Within ML-r2SCAN shifted to the HSE06 gap + spin-orbit coupling, ZrSe5 (Cm, monoclinic) is found to have a Δn(λ → ∞) of 1.5.
Within ML-r2SCAN+rVV10 shifted to the HSE06 gap, C28H30TiN4I8 (P-1, triclinic) is found to have a Δn(λ → ∞) of 0.3.